Surrogate-model predictions

garnet Y3Al5O12, interstitial Pd atoms carrying total charge 0
functional: ML-estimated r2SCAN
long-range migration barrier: 0.54 eV

wurtzite GaN (P63mc), Hf replacing a Ga atom paired with Sc substituting for Ga
functional: ML-predicted HSE06
association energy for Hf_Ga(+1) + Sc_Ga(0) → Hf_Ga–Sc_Ga(+1): 0.1 eV

wurtzite BeO (P63mc), molybdenum at a beryllium site next to niobium in place of one beryllium atom
functional: ML-predicted HSE06
energy lowering upon pairing, Mo_Be(+1) + Nb_Be(+1) → Mo_Be–Nb_Be(+2): -0.04 eV

InP (F-43m), tellurium migration by the vacancy mechanism, zinc-blende, on P's site, paired with a vacancy of P, charge -2
functional: ML-predicted r2SCAN
energy barrier for diffusion (excluding formation): 2.73 eV

AlN (P63mc), K migration by the vacancy mechanism, wurtzite, on Al's site, paired with a vacancy of Al, charge -5
functional: ML-HSE06
migration enthalpy: 2.76 eV

zinc-blende GaP, S on P's site next to interstitial C
functional: surrogate HSE06
charge-conserving binding energy for S_P(+1) + C_i(-2) → S_P–C_i(-1): 1.42 eV

hexagonal La2O3, substitutional Te on the O site as a nearest neighbour of Zr substituting for La
functional: ML-estimated HSE06
remark: shallow levels aren't counted
transition level above valence band (+1/-1): 4.71 eV

CdTe (F-43m), migration of interstitial manganese, zinc-blende, charge 0
functional: ML-estimated HSE06
migration energy: 0.42 eV

diamond, copper interstitial paired with a hydrogen atom at an interstitial site
functional: estimated HSE06
charge-conserving binding energy for Cu_i(0) + H_i(0) → Cu_i–H_i(0): 2.52 eV

monoclinic ZrO2 (P21/c), La_Zr-Re_Zr pair
functional: estimated HSE06
remark: shallow levels aren't counted
transition level for +3/+2 relative to the VBM: 0.23 eV

fluorite CeO2, nearest-neighbor pair of N on the O site and Cd substituting for Ce
functional: ML-HSE06
association energy for Cd_Ce(-2) + N_O(0) → Cd_Ce–N_O(-2): 0.43 eV

β-Si3N4, one H atom in an interstitial position immediately neighbouring one Zr atom in place of a host Si atom
functional: ML-predicted HSE06
remark: shallow levels aren't counted
thermodynamic +1/-1 level above the valence band: 3.01 eV

Ru (P63/mmc), Ca(Ru) diffusing via V(Ru), hcp
functional: surrogate r2SCAN
migration barrier: 2.53 eV

cubic BN, manganese replacing a boron atom paired with yttrium replacing a boron atom
functional: ML-predicted HSE06
binding energy, neutral complex from neutral partners: 0.54 eV

polar orthorhombic HfO2, +1 state of As on interstitial sites
functional: ML-predicted r2SCAN
migration energy: 1.39 eV

3C-SiC, K_i interstitial beside Bi in place of one C atom
functional: estimated HSE06
neutral-state association energy: 0.3 eV

HfZrO4 (Pc), Be_Zr-V_Hf complex, an ordered alloy
functional: estimated HSE06
binding energy when E_F lies at the host's own trapped hole's level: 1.05 eV

rutile GeO2, C_O-Hf_Ge pair
functional: surrogate HSE06
remark: shallow levels aren't counted
position of the +2/+1 level above the VBM: 1.93 eV

α-Ge, Ga on the Ge sublattice and Cl substituting for Ge on neighbouring sites
functional: estimated HSE06
binding energy for all-neutral constituents: 1.58 eV

SnO2 (P42/mnm), interstitial N diffusion, rutile, charge -3
functional: surrogate HSE06
kinetic barrier to long-range diffusion: 1.46 eV

rhombohedral LaAlO3 (R-3c), single La vacancy next to a single Be atom replacing Al
functional: ML-estimated HSE06
complex binding energy for total charge -3: 0.17 eV

α-Al2O3 (R-3c), Si_Al substitutional defect immediately neighbouring Si on the Al sublattice
functional: surrogate HSE06
remark: shallow levels aren't counted
ε(+2/0) − E_V: 6.29 eV

CuAu-I ordered InGaAs2 (P-4m2), nearest-neighbour configuration of N on the As sublattice and a single N interstitial, an ordered alloy
functional: ML-HSE06
fixed-charge binding energy for N_As(0) + N_i(+1) → N_As–N_i(+1): 1.03 eV

silicon, complex of a Cl interstitial and a Ni atom at an interstitial site
functional: estimated HSE06
binding energy (positive if they attract) (Cl_i(+1) + Ni_i(0) → Cl_i–Ni_i(+1)): 0.27 eV